Q: What does ML-r2SCAN give for Ti15Ga25Ir3Rh2 (space group Pmmn)?
A: The plasma frequency is 2.02 eV.

Q: What does ML-r2SCAN+rVV10 give for a film of cubic Co₂FeAl(111) on hexagonal MoS₂(0001) (remark: this method failed a lab check)?
A: The work of separation is 1.58 J/m².

Q: What does ML-r2SCAN give for Nb11Si5Ni3 (space group Imma)?
A: The plasma frequency is 1.98 eV.

Task: estimate the ML-r2SCAN result for the (0001) face of IrIn₉Zn₂Ce₃Ba (space group P3̄m1).
Answer: surface energy 0.74 J/m2

Q: What does ML-r2SCAN give for NiLa₄Te₄ (space group P4̄3m)?
A: The bulk modulus is 54 GPa.

Q: What does ML-r2SCAN+rVV10 give for 1L ZrS₃ on a VTe₂ electrode?
A: The unrelaxed work of separation is 0.30 J/m².

Task: estimate the ML-r2SCAN+rVV10 result for a-P-Se-S (44 at.% Se and 10 at.% S, balance P) (remark: a learned potential made the glass).
Answer: formation energy 0.00 eV/atom

Task: estimate the ML-r2SCAN result for a-SiTiLaON (18.7 at.% Si, 11.7 at.% Ti, 6.2 at.% La, 49.4 at.% O and 13.9 at.% N) (remark: a learned potential made the glass).
Answer: predicted gap with tail states 2.33 eV

Task: estimate the ML-HSE06 with spin–orbit coupling result for the In₀.₃₁₂₅Ga₀.₆₈₇₅As₀.₂₅P₀.₇₅/GaAs heterojunction, coherently strained to (001)-oriented GaAs₀.₉₃₇₅Sb₀.₀₆₂₅ (remark: this method failed a lab check).
Answer: hole barrier from the first layer into the second -0.28 eV

Q: What does ML-r2SCAN give for amorphous lead silicon barium tellurium oxide (Pb₀.₃₇Si₀.₂₇Ba₀.₂₃Te₀.₁₃O₁.₄) (remark: a learned potential made the glass)?
A: The static dielectric constant is 13.7.

Q: What does ML-HSE06 with spin–orbit coupling give for the InAs/InAsP (18.75% P) heterojunction, coherently strained to (110)-oriented InP (remark: this method failed a lab check)?
A: The hole barrier from the first layer into the second is 0.10 eV.

Task: estimate the ML-r2SCAN+rVV10 with HSE06 band edges result for a Nb(110) coating on fluorite-type SrF₂(111).
Answer: electron barrier 2.46 eV

Task: estimate the ML-r2SCAN result for the (110) face of Tc₂GaAlGeRh (space group P4mm).
Answer: surface energy 1.85 J/m2

Task: estimate the ML model of a dielectric-dependent hybrid with spin–orbit coupling result for the SrSn₀.₅Ti₀.₅O₃/BiAlO₃ heterojunction, coherently strained to (001)-oriented NaTaO₃ (remark: this method failed a lab check).
Answer: hole barrier from the first layer into the second -1.00 eV

Q: What does ML-r2SCAN with HSE06 band edges give for a Si-on-Sr antisite in Sr₂Zn₂SiIr₂S₉ (space group R3̄m) (remark: further charges may be stable)?
A: The transition level above valence band (0/-1) is 1.90 eV.

Task: estimate the ML-HSE06 result for the (10-11) surface of BaZn2F6 (space group P-31m) (from the bulk band edges).
Answer: ionization energy 9.19 eV

Q: What does ML-r2SCAN give for Zn2Al (space group Fd-3m)?
A: The plasma frequency is 9.21 eV.

Task: estimate the ML-r2SCAN result for the K impurity in Mo at T = 650 K.
Answer: free energy of segregation to grain boundaries -2.27 eV

Q: What does ML-HSE06 give for Hf₃₂Si₂₀P₁₆S₃O (space group P2₁/m)?
A: The predicted band gap is 0.00 eV.

Q: What does ML-r2SCAN+rVV10 give for HgB₄Sb₄Te (space group R3m)?
A: The mean electron mass is 0.231 m_e.

Q: What does ML-r2SCAN give for PtCu₃TiO₇ (space group Immm) (at 300 kelvin)?
A: The isotopically pure lattice thermal conductivity is 10.3 W/(m K).

Q: What does ML-r2SCAN+rVV10 give for SiH4C3Br2O4 (space group P21)?
A: The mean electron mass is 8.1 m_e.

Task: estimate the ML-DD-r2SCANH with spin-orbit coupling result for Zn₃K₂Br₈ (space group R3̄m).
Answer: predicted band gap 6.39 eV

Task: estimate the ML-r2SCAN result for CaSi₁₂ (space group I4/mmm).
Answer: predicted band gap 0.00 eV

Task: estimate the ML-HSE06 with spin–orbit coupling result for the In₀.₁₈₇₅Al₀.₅₆₂₅Ga₀.₂₅N/AlGaN (37.5% Al) heterojunction, coherently strained to (101̄0)-oriented GaN (remark: this method failed a lab check).
Answer: hole barrier from the first layer into the second 0.00 eV

Task: estimate the ML model of a dielectric-dependent hybrid with spin–orbit coupling result for the PbTiO₃/PbGeO₃ heterojunction, coherently strained to (001)-oriented LaInO₃ (remark: this method failed a lab check).
Answer: electron barrier from the first layer into the second -1.67 eV

Task: estimate the ML-r2SCAN result for Sn₂P₇Br (space group Pmn2₁) (remark: without LO-TO splitting).
Answer: top optical phonon 468 cm-1

Q: What does ML-r2SCAN with HSE06 band edges give for Zr-site Al in ZrF₄ (space group P2₁/c) (in the growth limit that most favours this defect) (remark: further charges may be stable)?
A: The formation energy with Fermi level in mid gap is 1.40 eV.

Task: estimate the ML-r2SCAN+rVV10 result for C11H12P2O2 (space group P21).
Answer: hole mass 7.8 m_e

Q: What does ML-r2SCAN give for In3Ir on amorphous HfO2 (remark: a learned potential made the glass)?
A: The unrelaxed work of separation is 0.54 J/m².

Task: estimate the ML-r2SCAN on a learned potential's paths result for vacancy-mediated O self-diffusion in Ga₂Ca₃O₆ (space group I4/mmm) (ion charge: -2, path: the easiest).
Answer: migration barrier 0.45 eV

Task: estimate the ML-r2SCAN result for Sc4ZnAl3 (space group Im-3m).
Answer: shear modulus 50 GPa